Estimated by a model fitted to DFT

{"compound": "m-HfO2", "system": "nearest-neighbor Li_i–Se_O pair", "method": "surrogate HSE06", "binding energy (positive = bound) for (Se_O–Li_i)¹⁺ from Se_O⁰ + Li_i¹⁺ [eV]": 0.16}